Compound, Symmetry, Case, Method, Remark, Result
Ra2TcF8, #12, -, ML-r²SCAN, -, formation enthalpy -3.40 eV/atom
YRhNi, #74, (001)-oriented surface, ML-RPBE, -, adsorption energy of atomic hydrogen at the GGA-RPBE level -0.73 eV
Nb3Al on amorphous HfO2, -, -, ML-r²SCAN, a learned potential made the glass, work per unit area to separate the interface without relaxation 2.47 J m⁻²
amorphous strontium lead oxide (Sr0.58Pb0.42O), -, -, ML-r2SCAN+rVV10, a learned potential made the glass, formation energy per atom -2.15 eV/atom